Surrogate-model predictions for materials that may not exist (not first-principles results)

ML-r2SCAN+rVV10 with HSE06 band edges run on Ba3Si2As4 (space group C2/c), Se on As's site, in the growth that favours it most (remark: further charges may be stable) finished: defect formation energy ΔHD,q (q = 0, EF = EV) = 1.23 eV
ML-r2SCAN with HSE06 band edges run on In2AlN3 (space group Cmc21), H_i, in the growth that favours it most (remark: further charges may be stable) finished: defect formation energy ΔHD,q (q = 0, EF = EV) = 1.63 eV
ML-r2SCAN with HSE06 band edges run on Cu2GaBSe4 (space group P-3), Cu vacancy, in the growth that favours it most (remark: further charges may be stable) finished: defect formation energy ΔHD,q (q = 0, EF = EV) = 0.40 eV
ML-r2SCAN with HSE06 band edges run on YAgNiF6 (space group P42nm), Y_Ni, in the growth that favours it most (remark: further charges may be stable) finished: defect formation energy ΔHD,q (q = 0, EF = EV) = 3.30 eV
ML-r2SCAN with HSE06 band edges run on Hf3SnO8 (space group P2), Cl on O's site, in the growth that favours it most (remark: further charges may be stable) finished: defect formation energy ΔHD,q (q = 0, EF = EV) = 3.52 eV
ML-r2SCAN+rVV10 with HSE06 band edges run on GeTe2 (space group P21/c), H_i, in the growth that favours it most (remark: further charges may be stable) finished: defect formation energy ΔHD,q (q = 0, EF = EV) = 1.62 eV
ML-r2SCAN+rVV10 with HSE06 band edges run on AgAlTeSe (space group Cc), Te_Se, in the growth that favours it most (remark: further charges may be stable) finished: defect formation energy ΔHD,q (q = 0, EF = EV) = -0.04 eV
ML-r2SCAN with HSE06 band edges run on Ga2S3 (space group Imm2), Mg on Ga's site, in the growth that favours it most (remark: further charges may be stable) finished: defect formation energy ΔHD,q (q = 0, EF = EV) = 0.90 eV
ML-r2SCAN+rVV10 with HSE06 band edges run on Zn4SiSn3As8 (space group P-1), Ge_Sn, in the growth that favours it most (remark: further charges may be stable) finished: defect formation energy ΔHD,q (q = 0, EF = EV) = 0.00 eV
ML-r2SCAN+rVV10 with HSE06 band edges run on CdGa4P4Se (space group R3m), Li_Cd, in the growth that favours it most (remark: further charges may be stable) finished: defect formation energy ΔHD,q (q = 0, EF = EV) = 0.85 eV
ML-r2SCAN with HSE06 band edges run on MgZn4S5 (space group P3m1), Fe_Zn, in the growth that favours it most (remark: further charges may be stable) finished: defect formation energy ΔHD,q (q = 0, EF = EV) = 0.23 eV
ML-r2SCAN+rVV10 with HSE06 band edges run on RbLiSi2Te4 (space group I-42m), Si on Li's site, in the growth that favours it most (remark: further charges may be stable) finished: defect formation energy ΔHD,q (q = 0, EF = EV) = 1.36 eV